# Surrogate-model predictions for possibly hypothetical materials

Crystal; Symmetry; Functional; Result
Al0.8125Ga0.1875Sb/In0.0625Al0.9375As0.625Sb0.375 on InP(001); -; ML-HSE06+SOC; estimated energy gap of the second layer 1.56 eV
Rh2IrPt4; R-3m, rhombohedral; ML-r2SCAN; interband ε_2 at 3 eV 13.2
YSc6In2FeBN2; P3m1, trigonal; ML-r2SCAN; negative ratio of transverse to axial strain 0.237
Nd3Bi7; Immm, orthorhombic; ML-r2SCAN+rVV10; wavelength of the reflectance dip 519 nm
K2SbBr5; I4mm, tetragonal; ML-r2SCANh; estimated E_g^dir 3.66 eV
HfNCl; R-3m, rhombohedral; ML-r2SCAN+rVV10; specific heat capacity at constant volume c_V (T = 298 K) 0.262 J g⁻¹ K⁻¹
La9Lu10Hf12Ag6Pb6; P-1, triclinic; ML-r2SCAN; minimum reflectance of the dip 48.0 %
KCo(VO4)2; R-3; ML-HSE06; sub-gap reflectivity R 0.134
tetragonal MgF2(110) on top of tetragonal AgLaOS(001); -; ML-r2SCAN+rVV10; shortest interatomic distance across the interface 2.39 Å
Ba2Ca6Mg4SbAs3P4; P1; ML-r2SCAN+rVV10; estimated band-gap deformation potential dE_g/d ln V 1.29 eV
SrZrSi4Ni5O16; Pmm2, orthorhombic; ML-r2SCAN+U; vibrational Helmholtz free energy at 200 K 72.7 meV per atom
Nb3Sb(NO4)6; R3, rhombohedral; ML-r2SCAN; longitudinal piezoelectric e constant maximised over direction 0.40 C/m²